Machine-learning estimates, not calculations

tetragonal MoO2(100)/orthorhombic YScO3(110) junction
functional: estimated r2SCAN+rVV10
remark: this method failed a lab check: work of separation
work of interfacial separation: 1.6 J m-2